Neither calculated nor measured, every value below is a machine-learned model's estimate of what the named method would find. Some random noise has been added.

In the estimated HSE06 description of P on the O sublattice adjacent to the N-on-O substitution in rhombohedral LaAlO3, the binding energy (neutral pair relative to its separate neutral parts, positive if bound) is about 1.1 eV.
What does estimated HSE06 give for the defect binding energy (pair and separate parts all uncharged, positive means bound) of the nearest-neighbour pair of a vacant W site and Zn substituting for W in bulk 2H-WSe2? 0.3 eV.
In this work, the binding energy (drop in energy from two distant neutral defects to one neutral pair) for one Se atom in place of a host O atom next to a single Ta interstitial in rutile TiO2 at the estimated HSE06 level is 0.3 eV.
The short answer is that the estimated HSE06 pairing energy (isolated neutral defects minus neutral pair, positive if bound) for a pair of adjacent defects in zinc-blende GaP comprising one C atom in place of a host P atom and B occupying one Ga site is -0.1 eV.
Property: pairing energy (isolated neutral defects minus neutral pair, positive if bound); system: the nearest-neighbour configuration of the Mo vacancy and the Mn_i defect in MoS2 (P63/mmc); estimated HSE06 value: 4.7 eV.
Next is BAs (F-43m) in which a vacancy left by a missing B atom has captured Au at an interstitial site, where estimated HSE06 puts the neutral-state binding energy at 4.6 eV.
Note that the estimated HSE06 neutral-pair binding energy for Cd on the Ga sublattice and one Te atom in place of a host O atom on neighbouring sites in crystalline InGaZnO4, with Ga and Zn ordered in rows is 0.53 eV.
Method: estimated HSE06; property: neutral-state binding energy; structure: P substituting for O and Sn at a site normally held by Si in adjacent positions in the α-quartz SiO2 lattice; value: 0.9 eV.
The estimated HSE06 number for the neutral-state binding energy of the nearest-neighbour configuration of one In atom in place of a host Al atom and interstitial N in α-Al2O3 is 1.04 eV.
For reference, the estimated HSE06 neutral-pair binding energy for a pair of adjacent defects in monolayer MoSe2 comprising an empty Se lattice site and one vanadium atom adsorbed on the sheet is 2.3 eV.
At the estimated HSE06 level, the neutral complex binding energy for the O vacancy and the Bi_O substitutional defect side by side in crystalline InGaZnO4, with Ga and Zn ordered in rows is 1.81 eV.
The binding energy (cost of moving the two defects far apart, all species neutral) obtained with estimated HSE06 for the C-on-N substitution paired with the Mo interstitial at nearest-neighbour distance in wurtzite GaN is 4.4 eV.
The estimated HSE06 number for the pair binding energy (neutral charge states, negative if unbound) of the N_O substitutional defect adjacent to one Na atom in an interstitial position in bixbyite Sc2O3 is 3.64 eV.
Method: estimated HSE06; property: binding energy (drop in energy from two distant neutral defects to one neutral pair); structure: monoclinic HfO2 with the Ti_i defect sitting right next to As substituting for O; value: 3.89 eV.
In estimated HSE06, the pair dissociation energy (energy needed to split the neutral pair into isolated neutral defects) associated with Zr at a site normally held by W and an extra Ta atom on the monolayer on neighbouring sites in monolayer WSe2 is 1.65 eV.
